Estimated by a model fitted to DFT

formula & space group & case & theory & result \\
\hline
monoclinic HfO$_{2}$ & - & copper interstitial defect paired with tellurium on the oxygen site & estimated HSE06 hybrid DFT & binding energy E$_{b}$ (positive = bound) for Te$_\text{O}^{×}$ + Cu$_\text{i}^{••}$ ⇌ (Te$_\text{O}$–Cu$_\text{i}$)$^{••}$ 0.6 eV \\
wurtzite AlN & P6$_{3}$mc, hexagonal & tin on the aluminum site paired with manganese on the aluminum site & estimated HSE06 hybrid DFT & binding energy E$_{b}$ (positive = bound) for Mn$_\text{Al}$′ + Sn$_\text{Al}^{•}$ ⇌ (Mn$_\text{Al}$–Sn$_\text{Al}$)$^{×}$ 0.61 eV \\